Neural-network predictions for possibly hypothetical materials (not first-principles results)

## O$_{9}$S$_{2}$TlV (No. 19)
ML-r²SCANh results
remark: without LO-TO splitting
top zone-centre optical mode: 1336 1/cm

## Rb2NaGdF6 (Fm-3m)
ML-r2SCAN meta-GGA results
remark: without LO-TO splitting
top zone-centre optical mode: 482 1/cm

## InO$_{6}$Y$_{3}$ (No. 36)
ML-HSE06 hybrid DFT results
remark: without LO-TO splitting
top zone-centre optical mode: 637 1/cm

## InRh$_{2}$Zr (No. 225)
ML-r2SCAN meta-GGA results
remark: without LO-TO splitting
top zone-centre optical mode: 189 1/cm

## C$_{4}$Ca$_{3}$Ni (No. 166)
ML-r2SCAN meta-GGA results
remark: without LO-TO splitting
top zone-centre optical mode: 1561 1/cm

## MgZn2Se3 (Cc)
ML-r2SCAN meta-GGA results
remark: without LO-TO splitting
top zone-centre optical mode: 294 1/cm

## CuRh2F12 (P-1)
ML-r²SCAN+rVV10 results
remark: without LO-TO splitting
top zone-centre optical mode: 700 1/cm

## C$_{4}$H$_{10}$Cl$_{2}$CuN$_{2}$O$_{4}$ (No. 15)
ML-r²SCAN+U results
remark: without LO-TO splitting
top zone-centre optical mode: 3525 1/cm

## Nd$_{3}$O$_{7}$Sb (No. 2)
ML-r2SCAN meta-GGA results
remark: without LO-TO splitting
top zone-centre optical mode: 740 1/cm

## Mn2Si2O7 (C2/m)
ML-PBEsol+U results
remark: without LO-TO splitting
top zone-centre optical mode: 1103 1/cm

## KCuS (Pnma)
ML-r²SCAN+rVV10 results
remark: without LO-TO splitting
top zone-centre optical mode: 438 1/cm

## CrCl$_{3}$ (chromium(III) chloride) (No. 2)
ML-r²SCAN+U+rVV10 results
remark: without LO-TO splitting
top zone-centre optical mode: 378 1/cm

## LiLaSnS4 (P4/nmm)
ML-r2SCAN meta-GGA results
remark: without LO-TO splitting
top zone-centre optical mode: 412 1/cm

## Cs$_{2}$H$_{12}$Ir$_{2}$MnRb$_{4}$ (No. 136)
ML-r2SCAN meta-GGA results
remark: without LO-TO splitting
top zone-centre optical mode: 2010 1/cm

## Ag$_{3}$Na$_{3}$Sb$_{2}$ (No. 166)
ML-r²SCAN+rVV10 results
remark: without LO-TO splitting
top zone-centre optical mode: 201 1/cm

## OS$_{3}$Se$_{8}$Zn$_{12}$ (No. 15)
ML-r²SCANh results
remark: without LO-TO splitting
top zone-centre optical mode: 416 1/cm

## Sr3Dy2Mg3Cr4Si7 (Cmm2)
ML-r2SCAN meta-GGA results
remark: without LO-TO splitting
top zone-centre optical mode: 376 1/cm

## Se$_{4}$Ta$_{3}$ (No. 148)
ML-r2SCAN meta-GGA results
remark: without LO-TO splitting
top zone-centre optical mode: 260 1/cm

## F$_{5}$LiMgNa$_{2}$ (No. 46)
ML-r²SCAN+U results
remark: without LO-TO splitting
top zone-centre optical mode: 601 1/cm

## GaScTe$_{3}$ (No. 62)
ML-r²SCAN+rVV10 results
remark: without LO-TO splitting
top zone-centre optical mode: 266 1/cm

## CaFe2SbP3O14 (Cc)
ML-r²SCAN+U results
remark: without LO-TO splitting
top zone-centre optical mode: 1178 1/cm

## SrLiMnCo2GeF12 (P-1)
ML-r²SCAN+U results
remark: without LO-TO splitting
top zone-centre optical mode: 583 1/cm

## CuAsO3F (P-1)
ML-r2SCAN meta-GGA results
remark: without LO-TO splitting
top zone-centre optical mode: 902 1/cm

## Ti3Tl2NiAs2O13 (P3m1)
ML-r2SCAN meta-GGA results
remark: without LO-TO splitting
top zone-centre optical mode: 894 1/cm